Estimates for ideal, clean interfaces

{"compound": "Pbcn W2C(010) on P-43n Ag3PO4(110)", "method": "ML-predicted r2SCAN+rVV10", "remark": "this method failed a lab check: work of separation", "separation work [J m-2]": 2.63}
{"compound": "V3Ge(100) [Pm-3n]/AuSn4(010) [Ccce]", "method": "ML-predicted r2SCAN+rVV10", "separation work [J m-2]": 2.35}
{"compound": "I4/mmm ZrH2(101) on P42/mnm SnO2(101)", "method": "ML-predicted r2SCAN+rVV10", "remark": "this method failed a lab check: work of separation", "separation work [J m-2]": 3.31}
{"compound": "Ru7B3(10-10) [P6_3mc]/HoN(100) [Fm-3m]", "method": "ML-predicted r2SCAN+rVV10", "remark": "this method failed a lab check: work of separation", "separation work [J m-2]": 3}
{"compound": "Pm-3m TbMg(100) on I4/mmm TiGa3(112)", "method": "ML-predicted r2SCAN+rVV10", "separation work [J m-2]": 2.67}
{"compound": "Co2FeAl(100) [Fm-3m]/V2AlC(0001) [P6_3/mmc]", "method": "ML-predicted r2SCAN+rVV10", "separation work [J m-2]": 5.17}
{"compound": "Fd-3m ZrW2(110) on Pnma Pt3Ge2(100)", "method": "ML-predicted r2SCAN+rVV10", "separation work [J m-2]": 5.07}
{"compound": "ScPt3(100) [Pm-3m]/FeB(110) [Pnma]", "method": "ML-predicted r2SCAN+rVV10", "separation work [J m-2]": 3.49}